According to ML-DFT-r2SCAN, Ca2Zr3Zn5 in Ibam has an absorptive part of the interband relative permittivity at 0.5 eV of 59. According to ML-r2SCAN+rVV10, Ga₂Cd₂Mg₂NaKSe₈ in I4̄, No. 82 has a m* of holes parallel to the (001) plane of 1.49 m₀. At the ML-DFT-r2SCAN level, Ni3TeO6-type WFeMn₂O₆ shows a vibrational free energy at 298 K of 31 meV per atom. According to ML-DFT-r2SCAN, Al₄PtZn₃Y₂ in P4̄m2, No. 115 has a lowest plasmon energy of 14.2 eV. According to ML-vdW-DF-cx, Y₂GeTe₄ in R3̄m, No. 166 has a magnetic moment per atom of 0.000 μ_B/atom. At the ML-DFT-r2SCAN level, Mg2AgAu4Zn in P4/mmm shows a spectral reflectance R(λ) at 650 nm of 79.5 %. According to ML-r2SCAN+rVV10 with HSE06 band edges, the P6̄m2 niobium nitride (101̄0)/P4̄m2 AlGaAs₂(100) [zincblende (110)] interface (remark: this method failed a lab check) has a p-type Schottky barrier height of 0.83 eV. According to ML-DFT-HSE06, Nb₄Hf₄Ge₈S₁₃O₁₃ in C2, No. 5 has a predicted smallest direct gap of 1.89 eV.